1. interface of Zn0.8125Hg0.1875Se with In0.0625Al0.9375As0.625P0.375 on Ge(001): ML-HSE06 + spin-orbit coupling (remark: this method failed a lab check) hole barrier from the first layer into the second -0.11 eV
2. interface of Cd0.125Mg0.875S0.9375Se0.0625 with ZnSe on GaAs(001): ML-HSE06 + spin-orbit coupling (remark: this method failed a lab check) hole barrier from the first layer into the second -1.33 eV
3. Ge0.96875Sn0.03125/Hg0.25Cd0.75S0.4375Se0.5625 on InP(001): ML-HSE06 + spin-orbit coupling (remark: this method failed a lab check) hole barrier from the first layer into the second 1.31 eV
4. interface of InP0.1875As0.8125 with Al0.3125In0.6875As on InP(001): ML-HSE06 + spin-orbit coupling (remark: this method failed a lab check) hole barrier from the first layer into the second 0.16 eV
5. In0.625Al0.0625Ga0.3125As/InAs0.625P0.375 on GaAs(110): ML-HSE06 + spin-orbit coupling (remark: this method failed a lab check) hole barrier from the first layer into the second 0.04 eV
6. interface of Ge0.84375Si0.15625 with Ge0.65625Si0.34375 on Si0.5Ge0.5(001): ML-HSE06 + spin-orbit coupling (remark: this method failed a lab check) hole barrier from the first layer into the second 0.20 eV
7. In0.5625Ga0.4375As/In0.75Al0.125Ga0.125As on GaAs(001): ML-HSE06 + spin-orbit coupling (remark: this method failed a lab check) hole barrier from the first layer into the second 0.01 eV
8. interface of Al0.9375In0.0625P with In0.375Al0.625As0.6875Sb0.3125 on GaAs(001): ML-HSE06 + spin-orbit coupling (remark: this method failed a lab check) hole barrier from the first layer into the second -1.24 eV
9. interface of GaP0.0625As0.9375 with GaP0.1875As0.8125 on In0.625Al0.375P(001): ML-HSE06 + spin-orbit coupling (remark: this method failed a lab check) hole barrier from the first layer into the second 0.03 eV
10. interface of Ga0.1875Al0.8125P with GaAs on GaAs0.6P0.4(001): ML-HSE06 + spin-orbit coupling (remark: this method failed a lab check) hole barrier from the first layer into the second -0.99 eV
11. interface of Ga0.6875In0.3125As with In0.0625Al0.875Ga0.0625As on GaAs(001): ML-HSE06 + spin-orbit coupling (remark: this method failed a lab check) hole barrier from the first layer into the second 0.59 eV
12. interface of MgSe0.875S0.125 with AlP0.1875As0.8125 on In0.125Al0.875As(001): ML-HSE06 + spin-orbit coupling (remark: this method failed a lab check) hole barrier from the first layer into the second -1.44 eV
13. In0.3125Al0.6875As0.0625P0.9375/AlAs0.625P0.375 on Al0.75Ga0.25P(110): ML-HSE06 + spin-orbit coupling (remark: this method failed a lab check) hole barrier from the first layer into the second -0.08 eV
14. interface of InP with InP0.9375As0.0625 on InP(110): ML-HSE06 + spin-orbit coupling (remark: this method failed a lab check) hole barrier from the first layer into the second -0.05 eV
15. interface of GaP0.5As0.5 with AlP0.125As0.875 on Ge(110): ML-HSE06 + spin-orbit coupling (remark: this method failed a lab check) hole barrier from the first layer into the second 0.46 eV
16. interface of AlP0.8125As0.1875 with Al0.625Ga0.375As0.1875P0.8125 on GaAs(001): ML-HSE06 + spin-orbit coupling (remark: this method failed a lab check) hole barrier from the first layer into the second -0.23 eV
17. interface of Ge0.1875Si0.8125 with Ge0.9375Si0.0625 on Si0.75Ge0.25(001): ML-HSE06 + spin-orbit coupling (remark: this method failed a lab check) hole barrier from the first layer into the second -0.77 eV
18. interface of Ge0.71875Si0.28125 with Ge0.6875Si0.3125 on AlAs(110): ML-HSE06 + spin-orbit coupling (remark: this method failed a lab check) hole barrier from the first layer into the second 0.02 eV
19. interface of Ga0.1875Al0.8125Sb with Ga0.75In0.25P on GaAs(001): ML-HSE06 + spin-orbit coupling (remark: this method failed a lab check) hole barrier from the first layer into the second 1.16 eV
20. AlP0.0625Sb0.9375/In0.8125Al0.1875As0.875Sb0.125 on InAs(001): ML-HSE06 + spin-orbit coupling (remark: this method failed a lab check) hole barrier from the first layer into the second 0.13 eV
21. interface of Al0.75In0.25P with Ge on Si(001): ML-HSE06 + spin-orbit coupling (remark: this method failed a lab check) hole barrier from the first layer into the second -1.54 eV
22. interface of Ga0.1875In0.8125As with GaSb0.5As0.5 on GaSb(110): ML-HSE06 + spin-orbit coupling (remark: this method failed a lab check) hole barrier from the first layer into the second -0.38 eV
23. interface of Ga0.5Al0.5As with In0.1875Al0.0625Ga0.75As0.5P0.5 on GaSb(001): ML-HSE06 + spin-orbit coupling (remark: this method failed a lab check) hole barrier from the first layer into the second -0.08 eV
24. interface of GaSb0.5625P0.4375 with GaSb0.875As0.125 on InAs(001): ML-HSE06 + spin-orbit coupling (remark: this method failed a lab check) hole barrier from the first layer into the second -0.09 eV